Surrogate-model predictions

the Ir (111)/RbI (110) interface was studied in ML-estimated r2SCAN+rVV10 (remark: this method failed a lab check: work of separation), where its work of separation equals 0.68 J/m².

the TiSb2 (101)/Pd7Se2 (001) interface was studied in ML-estimated r2SCAN+rVV10, where its work of separation equals 2.47 J/m².

Within ML-estimated r2SCAN+rVV10, the hexagonal ZnS (0001)A/KErTe2 (0001) interface is found to have a work of separation of 0.33 J/m².

Within ML-estimated r2SCAN+rVV10, I-42m Zr3GeO8(001) on P63/mmc SrIn2P2(0001) is found to have a work of separation of 1.15 J/m².

P63/mmc Ti2AlC(0001) on Fm-3m Cu(110) was studied in ML-estimated r2SCAN+rVV10, where its work of separation equals 4.08 J/m².

the Nb2AlC (10-10)/BaS (100) interface was studied in ML-estimated r2SCAN+rVV10 (remark: this method failed a lab check: work of separation), where its work of separation equals 0.96 J/m².

Within ML-estimated r2SCAN+rVV10, the NbB2 (10-11)/WC (10-11) interface is found to have a work of separation of 3.62 J/m².

the Li2O (111)/Ag2BaS2 (0001) interface was studied in ML-estimated r2SCAN+rVV10, where its work of separation equals 0.53 J/m².